Properties predicted by machine learning (not calculations).

ML-r2SCAN meta-GGA predicts that ZnGe2F6 (C2/c) has an electron band mass of 1.37 m₀.

ML-r2SCAN meta-GGA gives KBaScWO6 (P3m1) an electron band mass of 0.96 m₀.

ML-r2SCAN+rVV10 predicts that rhombohedral KBa4Sr3Bi3Te3 (R3) has an electron band mass of 0.38 m₀.

ML-r2SCAN+rVV10 predicts that trigonal ZnTc2O8 (P-3m1) has an electron band mass of 4.2 m₀.

ML-r2SCAN+U predicts that Mn3V(NiO4)4 (Pm) has an electron band mass of 3.4 m₀.

ML-r2SCAN+U+rVV10 predicts that orthorhombic SrCaMn2O6 (Cmmm) has an electron band mass of 0.42 m₀.

ML-r2SCAN meta-GGA predicts that monoclinic Rb2Th2Nb2Bi2O13 (C2/m) has an electron band mass of 1.25 m₀.

ML-r2SCAN+rVV10 gives triclinic Cs2K4Si3Hg3Te6S6 (P-1) an electron band mass of 0.62 m₀.

ML-r2SCAN+rVV10 gives TaO3 (P-1) an electron band mass of 1.11 m₀.

ML-r2SCAN+rVV10 gives monoclinic Ag2SrThS4 (P2/m) an electron band mass of 0.88 m₀.

ML-r2SCAN+rVV10 predicts that triclinic NaSbAs2S6 (P-1) has an electron band mass of 0.62 m₀.

ML-r2SCAN+rVV10 gives orthorhombic Li4ICl3 (Pmn2_1) an electron band mass of 0.44 m₀.

ML-r2SCAN meta-GGA predicts that LuBiO3 (R-3) has an electron band mass of 0.79 m₀.

ML-r2SCAN+rVV10 gives monoclinic C12H16Rb2N12O16Zn (C2/m) an electron band mass of 3.7 m₀.

ML-r2SCAN+rVV10 gives trigonal Cs10Be5Se4S6 (P-3m1) an electron band mass of 0.55 m₀.

ML-r2SCAN meta-GGA predicts that AgMgGaTe3 (I-42d) has an electron band mass of 0.142 m₀.

ML-r2SCAN meta-GGA gives tetragonal BaPrAlO4 (I422) an electron band mass of 0.80 m₀.

ML-r2SCAN meta-GGA gives Nd2Tl3Zn2Br3O17 (P4mm) an electron band mass of 0.56 m₀.

ML-r2SCAN, without spin-orbit coupling, over all directions gives triclinic Ca4Si2Bi2O13 (P-1) an electron band mass of 0.71 m₀.

ML-r2SCAN meta-GGA gives LaGdO2S (P3m1) an electron band mass of 1.21 m₀.

ML-r2SCAN+rVV10 predicts that hexagonal TbGd3(GeN)6·3H2O (P6_3/mcm) has an electron band mass of 1.01 m₀.

ML-r2SCAN meta-GGA predicts that monoclinic Ca5Cu2Au4O12 (P2/c) has an electron band mass of 1.49 m₀.

ML-r2SCAN+rVV10 predicts that CdSnAs2 (I-42d) has an electron band mass of 0.050 m₀.

ML-r2SCAN+rVV10 gives monoclinic Cs2Bi2US6 (C2/m) an electron band mass of 16.5 m₀.